Machine-learning estimates, not calculations

## film of gold (111) on tantalum dioxide (110)
ML-predicted r²SCAN+rVV10 results
ideal work of separation (W_sep): 1.35 J m⁻²

## film of pentamolybdenum trisilicide (110) on chromium aluminum carbide (0001)
ML-predicted r²SCAN+rVV10 results
ideal work of separation (W_sep): 5.14 J m⁻²

## film of LuPd (100) on LaGa2 (10-12)
ML-predicted r²SCAN+rVV10 results
ideal work of separation (W_sep): 2.25 J m⁻²

## film of antimony trisulfide (100) on zinc selenide (100)
ML-predicted r²SCAN+rVV10 results
ideal work of separation (W_sep): 0.31 J m⁻²

## film of V3Sn (110) on NbPd3 (101)
ML-predicted r²SCAN+rVV10 results
ideal work of separation (W_sep): 5.3 J m⁻²

## film of PtIn2 (110) on indium monotelluride (100)
ML-predicted r²SCAN+rVV10 results
ideal work of separation (W_sep): 0.98 J m⁻²

## film of diplatinum silicide (100) on PtIn2 (111)
ML-predicted r²SCAN+rVV10 results
ideal work of separation (W_sep): 2.1 J m⁻²

## film of Ca2PI (10-14) on indium arsenide (110)
ML-predicted r²SCAN+rVV10 results
ideal work of separation (W_sep): 0.69 J m⁻²

## film of iron (111) on TmTl (111)
ML-predicted r²SCAN+rVV10 results
ideal work of separation (W_sep): 3.02 J m⁻²

## film of vanadium aluminum carbide (0001) on barium hexafluorotitanate (01-12)
ML-predicted r²SCAN+rVV10 results
remark: this method failed a lab check: work of separation
ideal work of separation (W_sep): 1.18 J m⁻²

## film of indium (001) on gadolinium tantalate (001)
ML-predicted r²SCAN+rVV10 results
remark: this method failed a lab check: work of separation
ideal work of separation (W_sep): 0.46 J m⁻²

## film of yttrium dihydride (111) on tin telluride (100)
ML-predicted r²SCAN+rVV10 results
remark: this method failed a lab check: work of separation
ideal work of separation (W_sep): 1.25 J m⁻²

## film of tin (110) on KNdS2 (10-11)
ML-predicted r²SCAN+rVV10 results
remark: this method failed a lab check: work of separation
ideal work of separation (W_sep): 0.55 J m⁻²

## film of titanium diantimonide (110) on CuAu3 (111)
ML-predicted r²SCAN+rVV10 results
ideal work of separation (W_sep): 2.23 J m⁻²

## Al(111) on V2O5(001) (shcherbinaite structure)
ML-predicted r²SCAN+rVV10 results
remark: this method failed a lab check: a work of adhesion's change between two substrates
separation work: 2.5 J m⁻²

## film of Pt2Ge (10-10) on Nb3Au (110)
ML-predicted r²SCAN+rVV10 results
ideal work of separation (W_sep): 4.71 J m⁻²

## film of ThRh3 (110) on V3B2 (201)
ML-predicted r²SCAN+rVV10 results
ideal work of separation (W_sep): 5.35 J m⁻²

## film of dysprosium chloride (010) on bismuth telluride (0001)
ML-predicted r²SCAN+rVV10 results
ideal work of separation (W_sep): 0.19 J m⁻²

## Im-3m Ta(110) on R-3 ScCl3(0001)
ML-predicted r²SCAN+rVV10 results
remark: this method failed a lab check: work of separation
ideal work of separation (W_sep): 0.36 J m⁻²

## film of palladium (111) on copper gallium sulfide (101)
ML-predicted r²SCAN+rVV10 results
remark: this method failed a lab check: work of separation
ideal work of separation (W_sep): 1.83 J m⁻²

## film of Cr3C (010) on strontium (10-11)
ML-predicted r²SCAN+rVV10 results
ideal work of separation (W_sep): 2.3 J m⁻²

## Pm-3m VTc(100) on I4/mcm Hf2Si(001)
ML-predicted r²SCAN+rVV10 results
ideal work of separation (W_sep): 5.59 J m⁻²

## film of copper(II) sulfide (0001) on potassium (100)
ML-predicted r²SCAN+rVV10 results
ideal work of separation (W_sep): 1.53 J m⁻²

## film of LiRhO2 (10-14) on lead zirconate (001)
ML-predicted r²SCAN+rVV10 results
ideal work of separation (W_sep): 2.34 J m⁻²